These calculated values have been blurred a little, so none is exact

According to approximate HSE06, the V_P defect directly beside the Zn_Ga substitutional defect in zinc-blende GaP (remark: v_P can rearrange into a lower defect) has a binding energy (positive if they attract) (between neutral defects) of 2.46 eV.
At the approximate HSE06 level, the Be_i defect and the As_N substitutional defect on neighbouring sites in wurtzite GaN (remark: the host may rearrange around As_N–Be_i(0)) shows a charge-conserving binding energy for As_N(0) + Be_i(+2) + 2 e⁻ → As_N–Be_i(0) of 0.17 eV.
At the approximate HSE06 level, N on O's site next to Nb on Sn's site in cassiterite (SnO2) shows an equilibrium binding energy at the conduction band's bottom of 1.3 eV.
At the approximate HSE06 level, the Nb_Mo-O_S pair in molybdenite (MoS2) (space group P63/mmc) shows a binding energy (positive if they attract) (between neutral defects) of -0.11 eV.